Surrogate-model predictions

{"compound": "cubic Ca (100)/cubic Rb₂O (110)", "method": "ML-r2SCAN+rVV10", "remark": "this method failed a lab check: work of separation", "work of separation W_sep [J/m²]": 0.85}